Rough figures, taken from calculations and perturbed at random.

At the approximate DFT-r2SCAN level, the highest TS energy among impurity hops for the Si–vacancy pair moving on the Ti sublattice in hcp Ti (P6₃/mmc) is 0.86 eV.
With exchange and correlation described by approximate DFT-r2SCAN, the highest TS energy among impurity hops for the Ta–vacancy pair moving on the Ti sublattice in rock-salt CTi (Fm3̄m) (remark: The search reached its limit of time before it had tried every likely hop, so a lower path is likelier than usual; The C atoms round a vacancy of Ti can bond to each other in many ways, of which a search meets only some) is 7.12 eV.
Approximate DFT-r2SCAN highest TS energy among impurity hops for the Cu–vacancy pair moving on the Ir sublattice in Ir: about 0.90 eV.
Result for the Re–vacancy pair moving on the Nb sublattice in Nb, approximate DFT-r2SCAN level, highest TS energy among impurity hops: 2.25 eV.
Entry for the Zr–vacancy pair moving on the Ga sublattice in GaSb (-2 charge state): approximate DFT-HSE06 highest TS energy among impurity hops = about 0.95 eV.
The value we adopt for the approximate DFT-r2SCAN highest TS energy among impurity hops of the Sr–vacancy pair moving on the Ge sublattice in rutile GeO₂ (P4₂/mnm, -6 charge state) (remark: The guest and the vacancy have formal charges of one sign, so they may repel, and be kept together only by the definition) is 1.67 eV.
The entry for the Ga–vacancy pair moving on the La sublattice in hexagonal La₂O₃ (P3̄m1, -3 charge state) records the approximate DFT-HSE06 highest TS energy among impurity hops as about 1.3 eV.
Here the highest TS energy among impurity hops for the Si–vacancy pair moving on the Hf sublattice in polar orthorhombic HfO₂ (Pca2₁, -4 charge state) is given by approximate DFT-r2SCAN as 2.98 eV.
The highest TS energy among impurity hops that approximate DFT-HSE06 assigns to the In–vacancy pair moving on the Ge sublattice in rutile GeO₂ (P4₂/mnm, -5 charge state) (remark: The guest and the vacancy have formal charges of one sign, so they may repel, and be kept together only by the definition) is about 2.28 eV.
In the approximate DFT-r2SCAN description of Ca migration by the vacancy mechanism in In2O3 (Ia-3, bixbyite, on In's site, paired with a vacancy of In, charge -4) (remark: The guest and the vacancy have formal charges of one sign, so they may repel, and be kept together only by the definition), the highest TS energy among impurity hops is about 1.59 eV.
For the F–vacancy pair moving on the O sublattice in rutile O₂Sn (P4₂/mnm, +1 charge state) (remark: The lowest form has the vacancy as far from the guest as the definition allows, so they may repel, and be kept together only by the definition; In r2SCAN, at the highest saddle, a mostly filled level lies 0.13 eV above the host's conduction edge, so with that method's gap the defect may not hold this charge there), the approximate DFT-HSE06 highest TS energy among impurity hops is about 2.4 eV.
